Properties predicted by machine learning for real and hypothetical materials.

Calculations on Li3Ga3SiSe8 in P-4 with ML-r2SCAN+rVV10 yield a second-order elastic constant C44 of 25.2 GPa.
With ML-DFT-r2SCAN, we obtain for Au4ZnAl2 in Pbam a second-order elastic constant C44 of 39.5 GPa.
With ML-DFT-r2SCAN, we obtain for Y4Zr3Zn in R-3m a second-order elastic constant C44 of 34.0 GPa.
Calculations on Pd4Se3SO4 in P3m1 with ML-r2SCAN+rVV10 and r2SCAN yield a second-order elastic constant C44 of 9.6 GPa.
Calculations on YZr2TiZn7Pd2 in P21/c with ML-DFT-r2SCAN yield a second-order elastic constant C44 of 51.0 GPa.
Calculations on NdIr2Ge2 in I4/mmm with ML-DFT-r2SCAN yield a second-order elastic constant C44 of 85.3 GPa.
With ML-DFT-r2SCAN, we obtain for Lu5GaTe4 in I-4 a second-order elastic constant C44 of 31.2 GPa.
With ML-DFT-r2SCAN, we obtain for TiMnNiAl in F-43m a second-order elastic constant C44 of 127.0 GPa.
With ML-r2SCAN+U, we obtain for Ag3TeS8 in P2 a second-order elastic constant C44 of 12.7 GPa.
With ML-DFT-r2SCAN, we obtain for SrPdRuCo2 in I-4m2 a second-order elastic constant C44 of 36.1 GPa.
Calculations on CrNb6Sn in P4/mmm with ML-DFT-r2SCAN yield a second-order elastic constant C44 of 65.0 GPa.
Calculations on LaV2InGeC in Amm2 with ML-DFT-r2SCAN yield a second-order elastic constant C44 of 63.6 GPa.
Calculations on Pd4Pt2Sn in C2/m with ML-DFT-r2SCAN yield a second-order elastic constant C44 of 70.7 GPa.
Calculations on FeAsN in Pmn21 with ML-DFT-r2SCAN yield a second-order elastic constant C44 of 103.6 GPa.
With ML-DFT-r2SCAN, we obtain for YNbCo in Pm a second-order elastic constant C44 of 38.9 GPa.
Calculations on Ta7NbW4 in Immm with ML-DFT-r2SCAN yield a second-order elastic constant C44 of 64.5 GPa.
Calculations on Ba2Mg2Zn3Co5NiGe8 in P2/m with ML-DFT-r2SCAN yield a second-order elastic constant C44 of 40.7 GPa.
With ML-DFT-r2SCAN, we obtain for Sr2TiPd4Sn3 in P-4m2 a second-order elastic constant C44 of 27.3 GPa.
With ML-DFT-r2SCAN, we obtain for YMn7P2 in I4/mmm a second-order elastic constant C44 of 63.3 GPa.
With ML-DFT-r2SCAN, we obtain for LaAu2Al2 in P4/nmm a second-order elastic constant C44 of 50.7 GPa.
Calculations on ScAg2Ga4 in P-43m with ML-DFT-r2SCAN yield a second-order elastic constant C44 of 34.8 GPa.
With ML-DFT-r2SCAN, we obtain for Ti14W4B4C17 in R-3m a second-order elastic constant C44 of 194.8 GPa.
Calculations on Sn8C5O3 in R-3m with ML-DFT-r2SCAN yield a second-order elastic constant C44 of 49.1 GPa.
Calculations on Sr3AlZrTaO9 in P3m1 with ML-DFT-r2SCAN yield a second-order elastic constant C44 of 95.8 GPa.
Calculations on LiYS2 in R-3m with ML-DFT-r2SCAN yield a second-order elastic constant C44 of 22.3 GPa.
Calculations on TiWMoMn in F-43m with ML-DFT-r2SCAN yield a second-order elastic constant C44 of 77.9 GPa.
Calculations on GdPdAs in F-43m with ML-r2SCAN+rVV10 yield a second-order elastic constant C44 of 36.9 GPa.
Calculations on Al2Si2O7 in P21/c with ML-DFT-r2SCAN yield a second-order elastic constant C44 of 97.5 GPa.
Calculations on Zn5TeS4 in I-4m2 with ML-r2SCAN+rVV10 yield a second-order elastic constant C44 of 43.8 GPa.
Calculations on HoTa4Ag in F-43m with ML-DFT-r2SCAN yield a second-order elastic constant C44 of 51.0 GPa.
Calculations on Sr4CoO6 in R-3c with ML-r2SCAN+U yield a second-order elastic constant C44 of 58.6 GPa.
Calculations on KScP2O7 in P21/c with ML-DFT-r2SCAN yield a second-order elastic constant C44 of 33.9 GPa.